Estimated by a model fitted to DFT

When P-3m1 PtSe2(0001) on R-3 MgPSe3(0001) is calculated with ML-predicted r²SCAN+rVV10 (remark: this method failed a lab check: work of separation), the interface separation energy is 0.31 J/m^2.
When P4/mmm BaNb4O6(100) on Pm-3m TlBr(110) is calculated with ML-predicted r²SCAN+rVV10 (remark: this method failed a lab check: work of separation), the interface separation energy is 0.92 J/m^2.